At the ML-r2SCAN meta-GGA level, LaAg3Sb2 (space group P-6m2) shows a plasma frequency of 1.06 eV.